ML estimates.

melt-quenched amorphous Nb19.3Ti10.8O69.9 | ML-r²SCAN+rVV10 (remark: a learned potential made the glass) | elastic modulus 83 GPa
NaGaSi7 [C2/m, monoclinic] | ML-r²SCAN | mean linear CTE at 300 K 8.0 ×10⁻⁶ K⁻¹
CuAu (101) coating on Nb2C (0001) | ML-r²SCAN+rVV10 (remark: this method failed a lab check) | interfacial cleavage energy 4.02 J m-2
Ir3Sb/amorphous ZrO2 gate stack, with 2 O/nm² at the interface | ML-r²SCAN (remark: a learned potential made the glass; this method failed a lab check) | effective work function 5.01 eV
ordered Sc0.25Ga0.75N [Cm, monoclinic], Co_Sc defect, at the defect's most favorable μ limit | ML-r²SCAN with HSE06 band edges (remark: further charges may be stable) | midgap formation energy 1.15 eV
Sr2La2Mg2TaNbO12 [P1], (011) surface, from the bulk band edges | ML-HSE | ionization potential 5.62 eV
Na2CrO4 [Pnma, orthorhombic], neutral Vac_Na defect, Na-rich | ML-r²SCAN | ΔEf 5.42 eV
Ag4AuZn8 [Pmm2], (132) surface | ML-RPBE | E_ads(N) from RPBE 1.07 eV
NaHf3N4 [P6_3mc, hexagonal], neutral Vac_N defect, N-rich | ML-r²SCAN | ΔEf 3.95 eV
PbHfO3/BiIn0.75Sc0.25O3 interface grown on SrTiO3(001) | an ML model of a dielectric-dependent hybrid+SOC (remark: this method failed a lab check) | valence band offset of PbHfO3 with respect to BiSc0.25In0.75O3 -0.01 eV
TiW2Mn9 [R-3m, rhombohedral] | ML-r²SCAN | plasma energy 1.46 eV
Ba3ZnO4 [P4/mmm] | ML-r²SCAN | B0 78 GPa
VCoSi on GaAs(110) | ML-r²SCAN | specific interfacial energy 1.81 J m-2
ScRu–ZnS (001) interface | ML-r²SCAN | specific interfacial energy -0.80 J m-2
TaV2Np3Mo6 [Cmmm] | ML-r²SCAN | E_form 0.05 eV atom⁻¹
C13H14O2S2 [P-1] | ML-r²SCAN+U | B0 10.5 GPa
HfGeCuSi4 [Cmcm], (010) surface | ML-r²SCAN | surface energy 1.20 J m-2
Ta host with N solute at T = 700 K | ML-r²SCAN | GB segregation free energy -1.27 eV
Cu2Ga2TeSe3 [C2], Ba on Ga's site | ML-HSE (remark: further charges may be stable) | (-1/0) level relative to the valence band maximum 0.10 eV
melt-quenched amorphous germanium-tellurium-selenium (31 at.% Ge, 7 at.% Te and 62 at.% Se) | an ML model of a learned potential | density (d) 4.11 g/cc
In0.1875Ga0.8125As0.75P0.25/AlP0.875As0.125 interface grown on GaAs(001) | ML-HSE06+SOC (remark: this method failed a lab check) | valence band offset of In0.1875Ga0.8125As0.75P0.25 with respect to AlAs0.125P0.875 0.79 eV
melt-quenched amorphous W18Ge7.9Si1.4O72.7 | ML-r²SCAN+rVV10 (remark: a learned potential made the glass) | elastic modulus 38.5 GPa
monolayer HfSe2 on Cu3Au(111) | ML-r²SCAN+rVV10 with HSE06 band edges (remark: this method failed a lab check) | Ec − EF at the interface 0.19 eV
Zn2GaOF5 [P2_1, monoclinic] | ML-r²SCAN | ion-clamped dielectric constant (r²SCAN) 2.65
LiHfNbFe [P4/mmm], (110) surface | ML-r²SCAN | surface energy 1.68 J m-2
InGe [Imma, orthorhombic] | ML-r²SCAN | predicted band-gap energy 0.00 eV
Ni(001) on Bi2O3(−101) (bismite structure) | ML-r²SCAN+rVV10 with HSE06 band edges | Ec − EF at the interface 1.48 eV
CuZn16Sn8Si8P31 [P1, triclinic], temperature: 300 | ML-r²SCAN | average lattice thermal conductivity κL at 300 K without isotope scattering (Boltzmann transport equation, r2SCAN) 15.3 W m-1 K-1
La10Mg4InCu3Sn6 [C2/m, monoclinic], (010)-oriented surface | ML-r²SCAN | work function Φ 3.34 eV
RhBi2 on Si(111), with segregated Zn | ML-r²SCAN with HSE06 band edges (remark: this method failed a lab check) | Ec − EF at the interface 0.63 eV
Pt (111) coating on ZrC (110) | ML-r²SCAN+rVV10 (remark: this method failed a lab check) | interfacial cleavage energy 4.75 J m-2
C12H8F12Cl2N2 [P-1, triclinic] | ML-r²SCAN+rVV10 | CBM effective mass 5.3 m_0